ML-HSE06 gives tetragonal ordered Sr7Hg0.5Cd0.5O8 (space group P4/mmm, tetragonal) an estimated energy gap of 2.53 eV.
an ML model of the study of adsorption in HSE06 (starting from r2SCAN's structures) gives the (10-1) surface of ErWO4Cl (space group C2/m) a HSE06 ΔE_ads(H) of 0.88 eV.
an ML model of a dielectric-dependent hybrid + SOC predicts that a La0.5Y0.5Ga0.5Lu0.5O3/Ca0.5Pb0.5Sn0.5Ti0.5O3 heterostructure on LaScO3(001) (remark: this method failed a lab check) has a VBO (first layer relative to the second layer) of -0.74 eV.
ML-r2SCAN and r2SCAN+rVV10 gives Pd3Ta2S8 (space group P-3m1) a static dielectric constant of 9.9.
ML-r2SCAN predicts that the interface between W3Ru and SiO2 (remark: a learned potential made the glass) has an unrelaxed work of separation of 1.52 J m-2.
ML-r2SCAN gives glassy 76B2O3·24Bi2O3 (remark: a learned potential made the glass) an εs of 8.7.
ML-r2SCAN+rVV10 predicts that rhombohedral Ca2Po6IrI7 (space group R-3c, rhombohedral) has an electron band mass of 0.44 m₀.
ML-r2SCAN predicts that the interface between crystalline IrRu and HfO2, with 4.5 O/nm² at the interface (remark: a learned potential made the glass) has an unrelaxed work of separation of 1.73 J m-2.
ML-r2SCAN gives Ti4MoC3N (space group I4/m) a modulus of elasticity in shear of 173 GPa.
ML-HSE06 + SOC gives a GaP0.25Sb0.75/In0.25Al0.75As0.25Sb0.75 heterostructure on In0.625Ga0.375As(001) (remark: this method failed a lab check) a VBO (first layer relative to the second layer) of 0.14 eV.
ML-r2SCAN with HSE06 band edges gives CuAl2 on Si(111) (remark: this method failed a lab check) an electron Schottky barrier of 0.62 eV.
ML-r2SCAN+rVV10 predicts that glassy 33.8Ta2O5·36.8PbO·13.2Bi2O3·16.2TiO2 (remark: a learned potential made the glass) has a mass density (ρ) of 7.80 g cm⁻³.
ML-r2SCAN+U gives orthorhombic Cs14BaCu21O36 (space group Pnma, orthorhombic) an electron band mass of 13.1 m₀.
ML-r2SCAN+rVV10 predicts that a (210)-oriented cubic SrSbO3 surface (space group Pm-3m, cubic) has a surface energy per unit area of 0.53 J m-2.
ML-r2SCAN+rVV10 predicts that a pair of Cu_Si and Si_Cu antisite defects in wurtz-stannite Cu2MnSiS4 (charge: 0) has a total energy change on exchanging the positions of two nearby atoms of 2.42 eV.
ML-r2SCAN predicts that amorphous Si35Y33Al32 oxynitride with 29% N (remark: a learned potential made the glass) has a ΔE_form of -2.70 eV/atom.
ML-r2SCAN gives the (001) surface of Sr2MgN2 (space group I4/mmm) (from the bulk band edges) an ionization potential of 1.83 eV.
ML-r2SCAN gives amorphous Zr70Ta23Nb7 oxide (remark: a learned potential made the glass) an εs of 22.9.
ML-r2SCAN predicts that the interface between Y3Bi and ZrO2 (remark: a learned potential made the glass) has an unrelaxed work of separation of 3.75 J m-2.
ML-r2SCAN gives tetragonal Nb2V2Si4GeAs3 (space group P-4m2, tetragonal) a formation energy per atom of -0.48 eV/atom.
ML-r2SCAN predicts that glassy Ge49P39Te12 (remark: a learned potential made the glass) has an εs of 24.5.
ML-r2SCANh predicts that CsInO2 (space group P63/mmc) has an estimated energy gap of 3.33 eV.
an ML model of a dielectric-dependent hybrid + SOC gives CaHf0.25Ti0.75O3/CaZr0.75Sn0.25O3 on SrSn0.25Ti0.75O3(001) (remark: this method failed a lab check) a CBO (second layer relative to the first layer) of 2.06 eV.
ML-r2SCAN and r2SCAN+rVV10 predicts that InGa2Te2S2Br (space group P-1) has an electronic part of the relative permittivity (εel) of 6.31.